Predictions of a model fitted to DFT for known or invented materials (not calculations):

Task: estimate the ML-r2SCAN+rVV10 result for a (10-1)-oriented Ba3Mg2Mo2O12Ra surface [P-1].
Answer: valence band maximum below the vacuum level 4.65 eV

Q: What does ML-DFT (r2SCAN) give for a (100)-oriented NiO4Zn3 surface [I4/mmm]?
A: The valence band maximum below the vacuum level is 4.76 eV.

Task: estimate the ML-DFT (r2SCAN) result for a (0001)-oriented Be5CP2 surface [R-3m].
Answer: valence band maximum below the vacuum level 4.05 eV

Q: What does ML-DFT (r2SCAN) give for the (103) surface of NaAgC2 [P4/mmm]?
A: The valence band maximum below the vacuum level is 4.82 eV.

Q: What does ML-r2SCAN+rVV10 give for the (11-20) surface of Zn4SeS3 [R3m]?
A: The valence band maximum below the vacuum level is 6.14 eV.

Task: estimate the ML-r2SCAN+U result for the (010) surface of RbCuCoO2 [P2/c].
Answer: valence band maximum below the vacuum level 2.59 eV

Q: What does ML-DFT (r2SCAN) give for a (100)-oriented F6InLu surface [Pmn21]?
A: The valence band maximum below the vacuum level is 9.56 eV.

Task: estimate the ML-r2SCAN+rVV10 result for the (110) surface of Ga2SiS [I-42d].
Answer: valence band maximum below the vacuum level 5.38 eV

Q: What does ML-r2SCAN+rVV10 give for a (01-1)-oriented Br2PtTe surface [P-1]?
A: The valence band maximum below the vacuum level is 6.38 eV.

Q: What does ML-DFT (r2SCAN) give for a (10-2)-oriented O4OsTb surface [P21/c] (remark: 4f levels left out)?
A: The valence band maximum below the vacuum level is 5.28 eV.

Q: What does ML-DFT (r2SCAN) give for a (01-15)-oriented CaGa2O6Th surface [R32]?
A: The valence band maximum below the vacuum level is 6.23 eV.

Q: What does ML-DFT (r2SCAN) give for the (010) surface of K2Cu2ThSiO4(AsO4)2 [C2/c]?
A: The valence band maximum below the vacuum level is 5.34 eV.

Task: estimate the ML-DFT (r2SCAN) result for a (100)-oriented Ba4Ga3N3O18Pb2 surface [Imm2].
Answer: valence band maximum below the vacuum level 5.80 eV

Q: What does ML-DFT (r2SCAN) give for a (201)-oriented ordered Sr2.25Ca0.75LaAs3 surface [P213]?
A: The valence band maximum below the vacuum level is 3.28 eV.

Task: estimate the ML-r2SCAN+U result for a (001)-oriented CrHfO6Sb surface [P21/c].
Answer: valence band maximum below the vacuum level 6.18 eV

Task: estimate the ML-r2SCAN+U result for the (10-14) facet of lanthanum lutetium oxide (LaLuO3) [R-3c].
Answer: valence band maximum below the vacuum level 5.59 eV

Task: estimate the ML-r2SCAN+rVV10 result for a (100)-oriented SSn3Te2 surface [Pnma].
Answer: valence band maximum below the vacuum level 4.50 eV

Q: What does ML-r2SCAN+rVV10 give for a (001)-oriented As16Bi31S32Tc surface [Pm]?
A: The valence band maximum below the vacuum level is 4.79 eV.

Task: estimate the ML-r2SCAN+U result for the (023) surface of CuBe4CoO6 [Cm].
Answer: valence band maximum below the vacuum level 5.13 eV

Q: What does ML-DFT (r2SCAN) give for a (001)-oriented Ca2GeInN surface [P21/m]?
A: The valence band maximum below the vacuum level is 2.66 eV.

Task: estimate the ML-r2SCAN+rVV10 result for a (01-12)-oriented Al14Mg3O24 surface [P-3m1].
Answer: valence band maximum below the vacuum level 6.25 eV

Q: What does ML-r2SCAN+rVV10 give for the (100) surface of AgGa2AsSe2 [I-4m2]?
A: The valence band maximum below the vacuum level is 5.43 eV.

Task: estimate the ML-DFT (r2SCAN) result for a (112)-oriented Cs6Mo2O9Zr surface [P-1].
Answer: valence band maximum below the vacuum level 1.59 eV

Q: What does ML-r2SCAN+U give for the (010) surface of Sr3MoO6 [P21/c]?
A: The valence band maximum below the vacuum level is 5.36 eV.

Task: estimate the ML-DFT (r2SCAN) result for a (101)-oriented Na7O6P surface [P21].
Answer: valence band maximum below the vacuum level 3.02 eV

Q: What does ML-DFT (r2SCAN) give for the (10-10) surface of YF3 [P63/mmc]?
A: The valence band maximum below the vacuum level is 9.12 eV.

Task: estimate the ML-DFT (r2SCAN) result for the (121) surface of CaInAlO4 [Pnma].
Answer: valence band maximum below the vacuum level 5.79 eV

Task: estimate the ML-DFT (r2SCAN) result for a (110)-oriented InLiO6Zr2 surface [C2/c].
Answer: valence band maximum below the vacuum level 6.98 eV

Q: What does ML-DFT (r2SCAN) give for a (100)-oriented K2Mo3O12Ti surface [C2]?
A: The valence band maximum below the vacuum level is 7.08 eV.

Task: estimate the ML-DFT (r2SCAN) result for the (101) facet of germanium oxide (GeO2) [C2/m].
Answer: valence band maximum below the vacuum level 8.36 eV

Q: What does ML-DFT (r2SCAN) give for the (10-2) surface of La2Si2O7 [P21/c]?
A: The valence band maximum below the vacuum level is 5.01 eV.

Q: What does ML-DFT (r2SCAN) give for the (100) surface of SrAcCrRuO6 [P21]?
A: The valence band maximum below the vacuum level is 4.39 eV.